README: all listed values are machine-learned estimates of what the stated method would give and should not be cited as calculations or measurements. Some random noise has been added.

In the case of Al(111) on rock salt-type HfC(110) with F at a coverage of 1/2 ML between them (remark: not checked against measurements), the relaxed separation energy per unit area from ML-estimated r2SCAN is 2.5 J/m².
Within ML-estimated HSE06, the binding energy (energy released when two neutral defects form a neutral pair) for Ru on the Si sublattice adjacent to Nb substituting for Si in SiGe comes to about 0.91 eV.
The binding energy (drop in energy from two distant neutral defects to one neutral pair) obtained with ML-estimated HSE06 for interstitial Sc and Li at a site normally held by Ge in adjacent positions in the SiGe, ordered as zinc blende (the real alloy is random) lattice is about 3.25 eV.
For an overlayer of CuAu(101) on TaN(110) (rock salt structure) with 2.4e14 H atoms per square centimetre at the buried interface (remark: not checked against measurements), ML-estimated r2SCAN gives the separation energy per unit area (after relaxation, impurity kept on the side that minimizes the energy) as 1.8 J/m2.
The separation energy per unit area (after relaxation, impurity kept on the side that minimizes the energy) obtained with ML-estimated r2SCAN for the Ag(111)/PdCoO2(01-12) (delafossite structure) junction incorporating S at a dose of 9.3e14 cm^-2 (remark: not checked against measurements) is 0.97 J/m2.
Density functional theory with ML-estimated r2SCAN puts the relaxed separation work (lower of the values for leaving the impurity on the film or on the substrate) for a film of Pd(111) on rhombohedral MoB2-type MoB2(10-14) with 7.1e14 atoms/cm² of O at the interface (remark: not checked against measurements) at 0.95 J/m2.
The short answer is that the ML-estimated HSE06 pair dissociation energy (energy needed to split the neutral pair into isolated neutral defects) for Si occupying one Ge site directly beside an interstitial Ag atom in germanium is 0.3 eV.
